- Ga1 Rh2 V1 in No. 225: ML-r2SCAN energy of formation -0.59 eV per atom
- Na1 O2 in No. 52: ML-HSE06+D3 energy of formation -0.79 eV per atom
- O2 S1 Y2 in No. 1: ML-r2SCAN energy of formation -3.48 eV per atom
- Fe5NiIr4Rh in P31m: ML-r2SCAN energy of formation -0.12 eV per atom